# ML estimates for possibly hypothetical materials

| crystal | space group | method | remark | highest Γ-point phonon frequency [1/cm] |
|---|---|---|---|---|
| KAl2GeAs | P2/m | ML-r2SCAN+rVV10 | without LO-TO splitting | 361 |
| CuCa5V2O8(AsO4)2 | P-1 | ML-DFT-r2SCAN | without LO-TO splitting | 950 |